Surrogate-model predictions for possibly hypothetical materials (not simulated directly):

When MgZn<sub>15</sub>Ga<sub>22</sub>Pt (P2/m) is calculated with ML-r²SCAN, the lowest principal unscreened plasma frequency is 4.41 eV.
We ran ML-r²SCAN on SrHfNi2Al (I-4m2) and found that its lowest principal unscreened plasma frequency is 2.33 eV.
When Y10Sn3As3 (P-62m) is calculated with ML-r²SCAN, the lowest principal unscreened plasma frequency is 1.82 eV.
We ran ML-r²SCAN on BaCu<sub>2</sub>Sb<sub>2</sub> (P2<sub>1</sub>/m) and found that its lowest principal unscreened plasma frequency is 2.27 eV.
We ran ML-r²SCAN on La<sub>2</sub>RuIr<sub>3</sub>Ge<sub>4</sub> (P-4m2) and found that its lowest principal unscreened plasma frequency is 2.20 eV.
We ran ML-r2SCAN+rVV10 on bismuth(I) bromide (BiBr) (R-3m) and found that its lowest principal unscreened plasma frequency is 0.57 eV.
We ran ML-r²SCAN on La<sub>6</sub>Ni<sub>4</sub>Bi<sub>9</sub>Pt<sub>3</sub>Rh<sub>26</sub> (P-4m2) and found that its lowest principal unscreened plasma frequency is 1.50 eV.
We ran ML-r²SCAN on BaZnPdAu (P6<sub>3</sub>mc) and found that its lowest principal unscreened plasma frequency is 2.29 eV.
When Y<sub>2</sub>Ga<sub>5</sub> (P4/mbm) is calculated with ML-r²SCAN, the lowest principal unscreened plasma frequency is 2.98 eV.
When Cu<sub>2</sub>Au<sub>5</sub>Zn<sub>5</sub> (C2/m) is calculated with ML-r²SCAN, the lowest principal unscreened plasma frequency is 7.25 eV.
When LaNi (P6<sub>3</sub>/mmc) is calculated with ML-r2SCAN+rVV10, the lowest principal unscreened plasma frequency is 3.17 eV.
We ran ML-r²SCAN on VMnCo (I4mm) and found that its lowest principal unscreened plasma frequency is 2.75 eV.
When La<sub>9</sub>NpZn<sub>5</sub>Cl<sub>14</sub> (P4<sub>2</sub>/mmc) is calculated with ML-r2SCAN+rVV10, the lowest principal unscreened plasma frequency is 0.47 eV.
When CuZnTi<sub>4</sub>N<sub>3</sub> (Cm) is calculated with ML-r²SCAN, the lowest principal unscreened plasma frequency is 1.95 eV.
We ran ML-r²SCAN on ordered Zr<sub>0.5</sub>Ti<sub>2.5</sub>Ru<sub>2</sub> (P4/mmm) and found that its lowest principal unscreened plasma frequency is 2.40 eV.
We ran ML-r²SCAN on La<sub>2</sub>Au<sub>3</sub>CuGa<sub>4</sub> (P-4m2) and found that its lowest principal unscreened plasma frequency is 3.86 eV.
We ran ML-r²SCAN on Rh<sub>7</sub>Cu<sub>3</sub>Hf<sub>2</sub> (Cmmm) and found that its lowest principal unscreened plasma frequency is 2.82 eV.
We ran ML-r²SCAN on TiCuSn (P6<sub>3</sub>/mmc) and found that its lowest principal unscreened plasma frequency is 1.84 eV.
We ran ML-r²SCAN on Pd<sub>2</sub>Pt<sub>2</sub>Zn<sub>5</sub> (P-1) and found that its lowest principal unscreened plasma frequency is 5.16 eV.
When CaMgCu<sub>2</sub>Ti<sub>2</sub> (P-3m1) is calculated with ML-r²SCAN, the lowest principal unscreened plasma frequency is 1.59 eV.
We ran ML-r²SCAN on Nb5ZnSb2 (I4/mcm) and found that its lowest principal unscreened plasma frequency is 2.73 eV.
When Sr<sub>3</sub>LaAl<sub>4</sub>Ge<sub>2</sub>Ir (P4/mmm) is calculated with ML-r²SCAN, the lowest principal unscreened plasma frequency is 1.34 eV.
We ran ML-r²SCAN on Cu<sub>2</sub>Ag<sub>5</sub>Au<sub>5</sub> (C2/m) and found that its lowest principal unscreened plasma frequency is 7.31 eV.
When Ba2Ca2In2N (I41/amd) is calculated with ML-r²SCAN, the lowest principal unscreened plasma frequency is 1.09 eV.
We ran ML-r²SCAN on MgAlCo<sub>3</sub>Bi (I4<sub>1</sub>/a) and found that its lowest principal unscreened plasma frequency is 2.30 eV.
When Ti<sub>6</sub>ZnGa (Cmmm) is calculated with ML-r²SCAN, the lowest principal unscreened plasma frequency is 1.95 eV.
We ran ML-r²SCAN on Fe6SiGe (P-6m2) and found that its lowest principal unscreened plasma frequency is 4.46 eV.
When Ti<sub>4</sub>PtO (Cmcm) is calculated with ML-r²SCAN, the lowest principal unscreened plasma frequency is 2.26 eV.
We ran ML-r²SCAN on Nb<sub>2</sub>RuB<sub>4</sub> (C2/m) and found that its lowest principal unscreened plasma frequency is 3.74 eV.
When Mg<sub>3</sub>WCu<sub>12</sub> (P4/mmm) is calculated with ML-r²SCAN, the lowest principal unscreened plasma frequency is 3.71 eV.
We ran ML-r²SCAN on Zn<sub>4</sub>Re<sub>3</sub>Si<sub>2</sub>Pt<sub>6</sub> (C222) and found that its lowest principal unscreened plasma frequency is 2.21 eV.
When RhMg<sub>5</sub> (I4/mcm) is calculated with ML-r²SCAN, the lowest principal unscreened plasma frequency is 4.45 eV.